Values estimated by a neural network (not calculations)

ML-r²SCAN shifted to the HSE06 gap with spin–orbit coupling predicts that K2PoI6 [I4/m] has an estimated E_onset − Eg of 0.097 eV.
ML-PBEsol gives Mn₃Ni [P6₃/mmc, #194] a Young's modulus of 332 GPa.
ML-r2SCAN gives the (001) surface of GeO₂ [Pbcn, #60] a direction-averaged surface stress (tensile positive) of 0.83 N/m.
ML-r2SCAN gives Co15CuAl4 [P4/mmm] a product of electrical resistivity ρ and carrier mean free path λ of 12.1 ×10⁻¹⁶ Ω m².